ML-HSE06 predicts that TiCu2PaS4 (space group P3121, No. 152) has an estimated min. direct gap of 1.32 eV.
ML-r2SCAN+rVV10 gives AgSrBiBr6 (space group P312) an effective mass of electrons in the (001) plane of 0.79 mₑ.
ML-r2SCAN+rVV10 and r2SCAN gives BiScTe3 (space group R3m, No. 160) a polaronic binding energy of a hole of 14.8 meV.
ML-r2SCAN gives Zn5Ag4 (space group I4/mmm, No. 139) an ε″ (interband, 1.25 eV) of 10.1.